I4/mcm Mo5Si3(110) on Pbcn Mo2C(010) | ML-r2SCAN+rVV10 (remark: this method failed a lab check) | work of separation per unit area 4.98 J m⁻²
Pnma SrNbO3(100) on Fm-3m Cu(100), fit 3 | ML-r2SCAN+rVV10 (remark: this method failed a lab check) | work of separation per unit area 1.81 J m⁻²